| Compound | Theory | Remark | Hole barrier [eV] |
|---|---|---|---|
| cobalt monogermanide (001)/AlGaN₂ (010) [wurtzite (10-10)] | ML-r²SCAN+rVV10 with HSE06 band edges | this method failed a lab check | 2.32 |
| P63/mmc Zr(0001) on Fm-3m SrSe(100) | ML-r²SCAN+rVV10 with HSE06 band edges | this method failed a lab check | 2.73 |
| Ir₄Si₅ (001)/gallium arsenide (111)B | ML-r²SCAN+rVV10 with HSE06 band edges | this method failed a lab check | 0.55 |
| copper (111)/Ag₂GeS₃ (010) | ML-r²SCAN+rVV10 with HSE06 band edges | this method failed a lab check | 1.07 |
| nickel monoaluminide (110)/silica (100) [P4₁2₁2] | ML-r²SCAN+rVV10 with HSE06 band edges | this method failed a lab check | 4.23 |
| ScNi₂ (111)/cubic gallium nitride (100) | ML-r²SCAN+rVV10 with HSE06 band edges | this method failed a lab check | 1.94 |
| yttrium monoselenide (100)/tungsten diselenide (0001) | ML-r²SCAN+rVV10 with HSE06 band edges | this method failed a lab check | 1.05 |
| palladium (100)/Ge₂ON₂ (100) | ML-r²SCAN+rVV10 with HSE06 band edges | this method failed a lab check | 2.18 |
| ScRh₃ (110)/barium zincate (011̄2) | ML-r²SCAN+rVV10 with HSE06 band edges | this method failed a lab check | 2.80 |
| Nb₃Au (110)/potassium sulfate (001), fit 2 | ML-r²SCAN+rVV10 with HSE06 band edges | this method failed a lab check | 5.42 |
| titanium (0001)/lead selenide (111), fit 3 | ML-r²SCAN+rVV10 with HSE06 band edges | this method failed a lab check | 0.73 |
| nickel ditelluride (0001)/InGaSb₂ (001) [zincblende (100)] | ML-r²SCAN+rVV10 with HSE06 band edges | this method failed a lab check | -0.16 |
| aluminum (111)/Ag₅SbS₄ (010) | ML-r²SCAN+rVV10 with HSE06 band edges | this method failed a lab check | 0.90 |
| zirconium monosilicide (010)/hexagonal molybdenum ditelluride (0001) | ML-r²SCAN+rVV10 with HSE06 band edges | this method failed a lab check | 0.78 |
| P63/mmc PtSn(10-11) on F-43m BeS(110) | ML-r²SCAN+rVV10 with HSE06 band edges | this method failed a lab check | 2.17 |
| niobium ditelluride (201̄)/hexagonal copper aluminum oxide (112̄0), fit 2 | ML-r²SCAN+rVV10 with HSE06 band edges | this method failed a lab check | 1.05 |
| Im-3m Nb(110) on R-3c CaCO3(0001) | ML-r²SCAN+rVV10 with HSE06 band edges | this method failed a lab check | 4.61 |
| ruthenium (101̄0)/RbTmO₂ (0001) | ML-r²SCAN+rVV10 with HSE06 band edges | this method failed a lab check; 4f levels left out | 0.79 |
| Cr₅B₃ (001)/HgCdO₂ (111̄) | ML-r²SCAN+rVV10 with HSE06 band edges | this method failed a lab check | 1.89 |
| P63/mmc Pt2B(0001) on Fm-3m CaF2(111) | ML-r²SCAN+rVV10 with HSE06 band edges | this method failed a lab check | 5.40 |
| tungsten ditelluride (001)/cubic zinc sulfide (110) | ML-r²SCAN+rVV10 with HSE06 band edges | this method failed a lab check | 2.08 |
| copper dialuminide (101)/tungsten diselenide (0001) | ML-r²SCAN+rVV10 with HSE06 band edges | this method failed a lab check | 0.80 |
| Fm-3m Al(100) on I41/a BaMoO4(001), fit 2 | ML-r²SCAN+rVV10 with HSE06 band edges | this method failed a lab check | 4.91 |
| palladium silicide (0001)/zinc silicon arsenide (100) | ML-r²SCAN+rVV10 with HSE06 band edges | this method failed a lab check | 0.46 |
| lanthanum antimonide (100)/barium peroxide (001) | ML-r²SCAN+rVV10 with HSE06 band edges | this method failed a lab check | 2.48 |
| titanium aluminide (110)/copper niobium selenide (100) | ML-r²SCAN+rVV10 with HSE06 band edges | this method failed a lab check | 1.37 |
| copper (111)/lead polonide (100) | ML-r²SCAN+rVV10 with HSE06 band edges | this method failed a lab check | 0.44 |
| Fm-3m Au(100) on I4/mmm Cs2HgO2(001) | ML-r²SCAN+rVV10 with HSE06 band edges | this method failed a lab check | 0.62 |
| indium (101)/lithium niobite (0001) | ML-r²SCAN+rVV10 with HSE06 band edges | this method failed a lab check | 0.29 |
| P63/mmc AuSn(10-11) on Cmce Ba2PdF6(100) | ML-r²SCAN+rVV10 with HSE06 band edges | this method failed a lab check | 3.07 |
| zirconium (101̄0)/lanthanum oxyselenide (0001) | ML-r²SCAN+rVV10 with HSE06 band edges | this method failed a lab check | 2.67 |
| zirconium dihydride (101)/HgCdTe₂ (112) [zincblende (110)] | ML-r²SCAN+rVV10 with HSE06 band edges | this method failed a lab check | 0.87 |